Rough figures, taken from calculations and perturbed at random.

What does approximate r²SCAN give for the interfacial segregation energy relative to bulk GaAs of the copper interstitial at the interface between In0.5Ga0.5P and the GaAs(001) substrate (0.78·10¹⁴ at./cm²)? -0.20 eV.
The table lists the approximate r²SCAN metastable ε(1-/2-) − Ev for the H–N complex (H(i)–N(O)) in cubic scandium oxide as about 2.95 eV.
The CBO (top layer − the bottom layer) obtained with approximate r2SCAN+rVV10 with HSE06 band edges for WTe2 on Mo0.25W0.75Te2 is -0.2 eV.
Q: What is the approximate HSE06 association energy (> 0 is attractive) for neutral pair from neutral constituents for a vacancy of Zn next to interstitial H in wurtzite ZnO (P63mc)? A: about 3.83 eV.
For a system consisting of the (20-21) ruthenium grain boundary containing a substitutional oxygen impurity at its compact site, the approximate r²SCAN average segregation energy per defect is about -1.12 eV.
When a Σ19(116) grain boundary in Cu with a vacancy at the loose site is treated with approximate r²SCAN, the average segregation energy per defect is about -0.06 eV.
